At the ML-DFT (r2SCAN) level, crystalline NbTaC2 on amorphous HfO2 with 2 O/nm² between them (remark: a learned potential made the glass; this method failed a lab check) shows a Φm,eff of 4.81 eV.
At the ML-DFT (r2SCAN) level, a film of crystalline TaV on a-ZrO2, with 2 O/nm² at the interface (remark: a learned potential made the glass; this method failed a lab check) shows a Φm,eff of 3.69 eV.